Machine-learning estimates, not calculations

estimated r2SCAN+rVV10 gives the PtCoO2(11−20)–Cd(0001) interface (remark: this method has passed no lab check, and failed one on pairs that react) a work of separation of 1.79 J/m².
estimated r2SCAN+rVV10 predicts that tetragonal BiOF(001) deposited on tetragonal Ba2PbO4(001) has a work of separation of 0.67 J/m².
estimated r2SCAN+rVV10 gives orthorhombic Ag2BaSnS4(001) deposited on rhombohedral MgCO3(10-14) a work of separation of 0.3 J/m².
estimated r2SCAN+rVV10 predicts that tetragonal Co2B(110) deposited on tetragonal FePt(001) has a work of separation of 4.38 J/m².
estimated r2SCAN+rVV10 gives Bi(0001) on C-ended WC(0001) (tungsten carbide structure) (remark: this method has passed no lab check, and failed one on pairs that react) a work of separation of 1.54 J/m².
estimated r2SCAN+rVV10 gives fcc Pd(110) deposited on tetragonal BiOI(001) (remark: this method failed a lab check: work of separation) a work of separation of 0.97 J/m².
estimated r2SCAN+rVV10 predicts that cubic YMg(100) deposited on tetragonal BaWO4(112) (remark: this method failed a lab check: work of separation) has a work of separation of 1.68 J/m².
estimated r2SCAN+rVV10 gives the VSi2(0001)–Ir(001) interface (remark: this method has passed no lab check, and failed one on pairs that react) a work of separation of 5.66 J/m².